# Learned estimates of DFT results for materials that may not exist (not first-principles results)

Yb/GaN (0001) Schottky contact by ML-r2SCAN with HSE06 band edges (remark: this method failed a lab check) -> electron barrier 0.78 eV
cubic Ba2MgWO6 in Fm-3m, substitutional N impurity at the O site by ML-HSE06 (remark: further charges may be stable) -> transition level above valence band (0/-1) 1.72 eV
monoclinic BiScSiO5 in P2_1/c by ML-r2SCAN -> mean lattice thermal conductivity with one isotope of each element at 300 K by the Boltzmann equation in r2SCAN 3.4 W/(m K)
orthorhombic Ag5Zn2Sn in Immm, Sn/Zn site exchange, charge: 0 by ML-r2SCAN -> energy to exchange two nearby atoms 0.04 eV